# Values estimated by a neural network for known or invented materials (not first-principles results)

ML-r²SCAN+rVV10 run on Zr₁₂Gd₃N₁₄ in P31m, No. 157 (remark: without LO-TO splitting) finished: highest zone-center phonon frequency = 575 cm⁻¹